Learned estimates of DFT results (not simulated directly).

CsK3Te6 [Cmc2_1, orthorhombic]
functional: ML-r2SCAN+rVV10 and r2SCAN
maximum energy harvesting figure of merit: 0.19 GPa

samarium calcium oxyborate (Ca4SmO(BO3)3) [Cm, monoclinic]
functional: ML-r²SCAN
maximum energy harvesting figure of merit: 7.13 GPa

selenium oxydifluoride (SeOF2) [P2_1, monoclinic]
functional: ML-r2SCAN+rVV10 and r2SCAN
maximum energy harvesting figure of merit: 3.63 GPa

TeS [P1, triclinic]
functional: ML-r2SCAN+rVV10 and r2SCAN
maximum energy harvesting figure of merit: 10.33 GPa